Values estimated by a neural network for real and hypothetical materials:

When Ba2Pd2PtRh intermetallic [P-3m1, #164] is calculated with ML-r2SCAN+rVV10, the electrical resistivity times electron MFP is 22.9 ×10⁻¹⁶ Ω m². When yttrium iridium indium germanide (Y7Ir5In6Ge3) [P-6, #174] is calculated with ML-r²SCAN, the electrical resistivity times electron MFP is 27.9 ×10⁻¹⁶ Ω m². When ScNi3Ru4 [Pmmm] is calculated with ML-r²SCAN, the electrical resistivity times electron MFP is 9.4 ×10⁻¹⁶ Ω m². When Sc6Ag5In intermetallic [Cmmm, #65] is calculated with ML-r²SCAN, the electrical resistivity times electron MFP is 14.8 ×10⁻¹⁶ Ω m². We ran ML-r²SCAN on strontium iridium nitride (Sr2IrN2) [I4/mmm, #139] and found that its electrical resistivity times electron MFP is 34.3 ×10⁻¹⁶ Ω m². We ran ML-r²SCAN on lanthanum copper lithium phosphide (La3Cu2Li2P4) [P-3m1, #164] and found that its electrical resistivity times electron MFP is 27.7 ×10⁻¹⁶ Ω m². We ran ML-r²SCAN on Fe3IrS [Pm-3m] and found that its electrical resistivity times electron MFP is 13.9 ×10⁻¹⁶ Ω m². We ran ML-r²SCAN on Mn2AlSn intermetallic [P4/mmm, #123] and found that its electrical resistivity times electron MFP is 17.5 ×10⁻¹⁶ Ω m². We ran ML-r²SCAN on Y2In2Ga2SnPd2 [R3, #146] and found that its electrical resistivity times electron MFP is 21.9 ×10⁻¹⁶ Ω m². We ran ML-r²SCAN on ordered Mg0.5Zn0.5Al2 [Pmma, #51] and found that its electrical resistivity times electron MFP is 8.2 ×10⁻¹⁶ Ω m². When SbRh4Pt4 [P1, #1] is calculated with ML-r²SCAN, the electrical resistivity times electron MFP is 11.0 ×10⁻¹⁶ Ω m². When Ti2NbPd5 intermetallic [I4/mmm, #139] is calculated with ML-r²SCAN, the electrical resistivity times electron MFP is 14.5 ×10⁻¹⁶ Ω m². When yttrium palladium antimonide (YPd3Sb2) [C2/m, #12] is calculated with ML-r²SCAN, the electrical resistivity times electron MFP is 28.9 ×10⁻¹⁶ Ω m². When ordered Te3In0.75Ga0.25 [P4/mmm, #123] is calculated with ML-r²SCAN, the electrical resistivity times electron MFP is 21.5 ×10⁻¹⁶ Ω m². When GaSi2Sn3Pt24Pb4 [P4mm, #99] is calculated with ML-r²SCAN, the electrical resistivity times electron MFP is 32.0 ×10⁻¹⁶ Ω m². When MgZrAu2 [P4/mmm] is calculated with ML-r²SCAN, the electrical resistivity times electron MFP is 10.2 ×10⁻¹⁶ Ω m². We ran ML-r²SCAN on AgZnAl6 [Amm2] and found that its electrical resistivity times electron MFP is 7.2 ×10⁻¹⁶ Ω m². We ran ML-r²SCAN on MgPdAg4 intermetallic [Immm, #71] and found that its electrical resistivity times electron MFP is 10.8 ×10⁻¹⁶ Ω m². When Y5RhAu4 intermetallic [Fm-3m, #225] is calculated with ML-r²SCAN, the electrical resistivity times electron MFP is 12.2 ×10⁻¹⁶ Ω m². We ran ML-r²SCAN on LaHfSbRh2 [I-4m2] and found that its electrical resistivity times electron MFP is 26.1 ×10⁻¹⁶ Ω m². When ruthenium cobalt carbide (Ru3CoC) [Pm-3m, #221] is calculated with ML-r²SCAN, the electrical resistivity times electron MFP is 10.1 ×10⁻¹⁶ Ω m². When Ru2Te3S [Pm] is calculated with ML-r2SCAN+rVV10, the electrical resistivity times electron MFP is 73 ×10⁻¹⁶ Ω m². When Ca2Ag2Zn intermetallic [Immm, #71] is calculated with ML-r²SCAN, the electrical resistivity times electron MFP is 14.3 ×10⁻¹⁶ Ω m². We ran ML-r²SCAN on La7Fe7Co14Si14Ge [I-4m2, #119] and found that its electrical resistivity times electron MFP is 32.3 ×10⁻¹⁶ Ω m². When Y3Cu4Ga2 [C2/m] is calculated with ML-r²SCAN, the electrical resistivity times electron MFP is 15.0 ×10⁻¹⁶ Ω m². We ran ML-r²SCAN on vanadium telluride (V3Te4) [C2/m, #12] and found that its electrical resistivity times electron MFP is 74 ×10⁻¹⁶ Ω m². We ran ML-r2SCAN+rVV10 on Y8C3Te4Se [R-3m] and found that its electrical resistivity times electron MFP is 35.6 ×10⁻¹⁶ Ω m². When Ni2Zn2Cu3 [C2/m] is calculated with ML-r²SCAN, the electrical resistivity times electron MFP is 8.9 ×10⁻¹⁶ Ω m². When barium indium iron silicide (Ba4In3Fe3Si4) [C2/m, #12] is calculated with ML-r²SCAN, the electrical resistivity times electron MFP is 44.2 ×10⁻¹⁶ Ω m². When strontium rhodium palladium germanide (SrRhPdGe2) [P4/nmm, #129] is calculated with ML-r²SCAN, the electrical resistivity times electron MFP is 15.6 ×10⁻¹⁶ Ω m². When Ca7Mg14In15 intermetallic [C2/m, #12] is calculated with ML-r²SCAN, the electrical resistivity times electron MFP is 28.6 ×10⁻¹⁶ Ω m². We ran ML-r²SCAN on Y21Pu3AlIn7Si16Rh24 [P-6m2, #187] and found that its electrical resistivity times electron MFP is 36.7 ×10⁻¹⁶ Ω m².